Provenance: each value below was estimated by a machine-learned model emulating the named method, and none was calculated or measured. Some random noise has been added.

Note on interstitial Al in the first coordination shell of Be substituting for W in bulk 2H-WSe2 (remark: all defects neutral): defect-defect binding energy with ML-estimated HSE06 is 2.96 eV.
Note that the ML-estimated r2SCAN minimum segregation energy (interface minus semiconductor interior, at the most favourable site) for V3Si on SiGe(110) with an interstitial O atom at the interface (remark: an idealized interface) is about -1.3 eV.
With the ML-estimated r2SCAN+rVV10 functional, the relaxed film-substrate work of separation for Mo(110) in contact with Fe2P-type Pd2Si(10-11) across an interface containing 3.5e14 atoms/cm² of F (remark: this method has passed no lab check, and failed one on pairs that react) works out to 2.3 J/m2.
For the relaxed interfacial work of separation for the Zn(0001)/scheelite-type SrMoO4(001) junction incorporating 5.7 atoms/nm² of H (remark: this method failed a lab check: a work of adhesion's change between two substrates), the ML-estimated r2SCAN+rVV10 value is about 0.25 J/m².
The ML-estimated HSE06 data give the defect-pair binding energy (all species neutral, positive for attraction) for the nearest-neighbour pair of a single Fe atom replacing Ge and a single C interstitial in SiGe, ordered as zinc blende (the real alloy is random) as 1.6 eV.
